Approximate values from a learned model for known or invented materials (not first-principles results).

| crystal | space group | theory | result |
|---|---|---|---|
| monoclinic CaSm2Ti2CdO9 | C2/c | ML-DFT-r2SCAN | hole DOS effective mass 4.5 m_0 |
| NaF2 | Pbca | ML-DFT-r2SCAN | F_vib including zero-point energy at 200 K 23.9 meV per atom |
| orthorhombic RbNa2AuO2 | Pnma | ML-r²SCAN shifted to the HSE06 gap | static refractive index n(0) 1.86 |
| InSbSe3 | P-3m1 | ML-r²SCAN+rVV10 | modulus of hydrostatic compression 30 GPa |
| monoclinic YbTm2H9Pd | C2/m | ML-DFT-r2SCAN | R(450 nm) 22.0 % |
| cubic HfO2 (110) covered by AlB2-type YSi2 (11-20) | - | ML-r²SCAN+rVV10 | interface dipole barrier 1.24 eV |
| rhombohedral Sr2Mg5Ga2Rh2W3 | R3m | ML-DFT-r2SCAN | R(633 nm) 55.3 % |
| triclinic KMgP3O9 | P-1 | ML-DFT-r2SCAN | polaron effective mass m*_p (electron) 0.95 m_0 |